zinc pyrovanadate (Zn₂V₂O₇) (C2/c), interstitial O / ML-r2SCAN with HSE06 band edges (remark: further charges may be stable) / (+/0) defect level above the top of the valence band 1.25 eV